Estimates for ideal, clean interfaces

When the lanthanum aluminate (10−10)/platinum (111) interface is calculated with estimated r²SCAN+rVV10 (remark: this method failed a lab check: a work of adhesion's change between two substrates), the work of separation is 1.12 J m⁻².
When nickel monoaluminide (110) on a trimolybdenum silicide (100) substrate is calculated with estimated r²SCAN+rVV10, the work of separation is 3.76 J m⁻².